Rough figures, taken from calculations and perturbed at random

Formula; System; Functional; Remark; Trap level Et − Ev (1+/0) [eV]
monoclinic HfO₂; Sc_Hf-Si_Hf complex; approximate HSE06 hybrid DFT; the host may rearrange around Sc_Hf–Si_Hf(+1); 0.49